Q: What does ML-r²SCAN give for tetragonal K<sub>2</sub>Sn<sub>2</sub>Pb<sub>2</sub>O<sub>7</sub> (space group #121)?
A: The hole mass parallel to the c-axis is 1.40 m₀.

Q: What does ML-r²SCAN give for tetragonal BaPb<sub>9</sub>W<sub>10</sub>O<sub>40</sub> (space group #82)?
A: The hole mass parallel to the c-axis is 4.5 m₀.

Task: estimate the ML-r2SCAN+U result for rhombohedral Sr<sub>7</sub>Ca<sub>2</sub>Cr<sub>4</sub>Te<sub>3</sub>O<sub>28</sub> (space group #166).
Answer: hole mass parallel to the c-axis 14.2 m₀

Q: What does ML-r²SCAN give for tetragonal CsRb<sub>2</sub>SiF<sub>7</sub> (space group #127)?
A: The hole mass parallel to the c-axis is 7.7 m₀.

Q: What does ML-r²SCAN give for monoclinic KIF<sub>4</sub> (space group #15)?
A: The hole mass parallel to the c-axis is 8.8 m₀.

Task: estimate the ML-r²SCAN result for trigonal Ca<sub>3</sub>ZnGe<sub>5</sub>O<sub>14</sub> (space group #150).
Answer: hole mass parallel to the c-axis 3.4 m₀

Task: estimate the ML-r2SCAN+rVV10 result for tetragonal ordered CsLiSe<sub>0.5</sub>S<sub>0.5</sub> (space group #99).
Answer: hole mass parallel to the c-axis 8.8 m₀

Q: What does ML-r2SCAN+rVV10 give for Fr2PdI2Br4 (space group I4/mmm, no. 139)?
A: The hole mass parallel to the c-axis is 0.62 m₀.

Task: estimate the ML-r²SCAN result for KTlCdF6 (space group P312).
Answer: hole mass parallel to the c-axis 19.3 m₀

Task: estimate the ML-r²SCAN result for NdAc4Ge4SeO15 (space group Cmce).
Answer: hole mass parallel to the c-axis 5.6 m₀

Task: estimate the ML-r2SCAN+rVV10 result for orthorhombic Cs<sub>2</sub>MnO<sub>2</sub> (space group #72).
Answer: hole mass parallel to the c-axis 4.1 m₀

Task: estimate the ML-r²SCAN result for Sr8Ca7PdO16 (space group Cmcm).
Answer: hole mass parallel to the c-axis 6.6 m₀

Q: What does ML-r²SCAN give for Sb(SCl)S (space group Pnma)?
A: The hole mass parallel to the c-axis is 1.83 m₀.

Task: estimate the ML-r2SCAN+U result for rhombohedral AlIn<sub>4</sub>Fe<sub>3</sub>O<sub>8</sub> (space group #166).
Answer: hole mass parallel to the c-axis 2.94 m₀

Task: estimate the ML-r2SCAN+rVV10 result for tetragonal Tl<sub>3</sub>BiBr<sub>6</sub> (space group #123).
Answer: hole mass parallel to the c-axis 0.89 m₀

Q: What does ML-r²SCAN give for rhombohedral BaZrS<sub>3</sub> (space group #148)?
A: The hole mass parallel to the c-axis is 1.18 m₀.

Q: What does ML-r2SCAN+U give for NiMnSc2O6 (space group C2/m)?
A: The hole mass parallel to the c-axis is 1.26 m₀.

Q: What does ML-r²SCAN give for orthorhombic ordered SrSi<sub>0.5</sub>Sn<sub>0.5</sub>S<sub>3</sub> (space group #62)?
A: The hole mass parallel to the c-axis is 3.1 m₀.

Q: What does ML-r²SCAN give for BaAg2SiSe4 (space group P-1)?
A: The hole mass parallel to the c-axis is 0.64 m₀.

Q: What does ML-r²SCAN give for Mg2Ge4As3P (space group P3m1)?
A: The hole mass parallel to the c-axis is 0.38 m₀.

Q: What does ML-r²SCAN give for trigonal BaMg<sub>2</sub>(NbO<sub>4</sub>)<sub>2</sub> (space group #147)?
A: The hole mass parallel to the c-axis is 8.4 m₀.

Q: What does ML-r2SCAN+rVV10 give for Na2LiTlF6 (space group R3)?
A: The hole mass parallel to the c-axis is 14.3 m₀.

Q: What does ML-r2SCAN+rVV10 give for orthorhombic K<sub>2</sub>LiGaBi<sub>2</sub> (space group #72)?
A: The hole mass parallel to the c-axis is 0.48 m₀.

Q: What does ML-r²SCAN give for W2Si3O12 (space group Pcca)?
A: The hole mass parallel to the c-axis is 5.4 m₀.